# Estimates from a network trained on simulations for possibly hypothetical materials (not first-principles results)

Within ML-r²SCAN, the (32-51) surface of La3InS6 (R-3) is found to have an ionization potential of 5.34 eV. The (1 1 0) facet of BiAl2Sb (I-42d) was studied in ML-r²SCAN+rVV10, where its ionization potential equals 4.83 eV. Within ML-r²SCAN, the (0 0 1) facet of rubidium tetraperoxotantalate (Rb3Ta(O2)4) (I-42m) is found to have an ionization potential of 4.02 eV. Within ML-r²SCAN, the (0 1 0) facet of ScMg6BiO9 (P2_1/m) is found to have an ionization potential of 4.41 eV. The (1 0 1) facet of Zn2Ba2AsPO (Cm) was studied in ML-r²SCAN, where its ionization potential equals 3.48 eV. Within ML-r²SCAN+rVV10, the (1 0 1) facet of ordered ZnTe0.5S0.5 (I-42d) is found to have an ionization potential of 5.70 eV. Within ML-r²SCAN, the (1 1 0) facet of Al5Sc3O12 (Ia-3d) is found to have an ionization potential of 6.59 eV. The (0 0 1) facet of Hf3La2Cs2O10 (I4/mmm) was studied in ML-r²SCAN, where its ionization potential equals 3.42 eV. Within ML-r²SCAN, the (1 2 0) facet of Ga2MgTe4 (Pc) is found to have an ionization potential of 5.52 eV. Within ML-r²SCAN+U, the (100) surface of Ba4Ta2O9 (C2/c) is found to have an ionization potential of 3.62 eV. Within ML-r²SCAN+rVV10, the (0 2 1) facet of C32H32N2O3 (C2) is found to have an ionization potential of 5.14 eV. Within ML-r²SCAN+D4, the (1 1 0) facet of AlCaBS4 (Ama2) is found to have an ionization potential of 6.56 eV. The (01-12) facet of sodium chromium oxide (NaCrO2) (R-3m) was studied in ML-r²SCAN, where its ionization potential equals 3.52 eV. Within ML-r²SCAN, the (1 1 0) facet of potassium metagermanate (K2GeO3) (Cmcm) is found to have an ionization potential of 3.76 eV. Within ML-r²SCAN+rVV10, the (3 1 0) facet of Sn3CoF3 (Im-3) is found to have an ionization potential of 4.74 eV. Within ML-r²SCAN, the (101) surface of Na2Zr3O6(O2) (C2/m) is found to have an ionization potential of 6.05 eV. Within ML-r²SCAN, the (1 0 0) facet of CdH2S2O8 (P2_1/c) is found to have an ionization potential of 8.42 eV. Within ML-r²SCAN+rVV10, the (0 1 1) facet of ZnSb2O2I4 (P2_1/c) is found to have an ionization potential of 6.19 eV. Within ML-r²SCAN, the (0001) facet of HoLi3Te3 (R-3) (remark: 4f levels left out) is found to have an ionization potential of 4.69 eV. Within ML-r²SCAN, the (0 1 0) facet of MoZr2O7 (P2_1) is found to have an ionization potential of 7.86 eV. Within ML-r²SCAN, the (11-26) facet of ordered Cd0.5Zn0.5S0.5Se0.5 (R3m) is found to have an ionization potential of 5.94 eV. The (201) surface of LiBaHfVO6 (Pm) was studied in ML-r²SCAN, where its ionization potential equals 5.97 eV. The (10-11) facet of barium metastannate (BaSnO3) (P6_3/mmc) was studied in ML-r²SCAN, where its ionization potential equals 4.57 eV. Within ML-r²SCAN+rVV10, the (120) surface of BaGa2GeTe5 (Pc) is found to have an ionization potential of 4.97 eV. Within ML-r²SCAN, the (1 0 0) facet of Ga2Ge2O7 (P2_1/c) is found to have an ionization potential of 8.61 eV. Within ML-r²SCAN, the (1 2 -1) facet of Sc4Y3LaO12 (Pm) is found to have an ionization potential of 6.04 eV. Within ML-r²SCAN, the (1 0 1) facet of In16CdGe7Te32 (I-4) is found to have an ionization potential of 5.10 eV. The (01-12) facet of ordered Ba0.125Sr0.875Se0.75S0.25 (R-3m) was studied in ML-r²SCAN, where its ionization potential equals 4.59 eV. Within ML-r²SCAN+rVV10, the (0 0 1) facet of Ga7Al8Sc16LaN32 (P1) is found to have an ionization potential of 4.33 eV. The (1 0 0) facet of CuBaSi2P3 (P2_1/m) was studied in ML-r²SCAN, where its ionization potential equals 3.31 eV. The (3 3 1) facet of dimagnesium germanide (Mg2Ge) (Fm-3m) was studied in ML-r²SCAN+rVV10, where its ionization potential equals 3.74 eV. Within ML-r²SCAN, the (3 1 0) facet of ferric niobate (FeNbO4) (I-4m2) is found to have an ionization potential of 6.55 eV.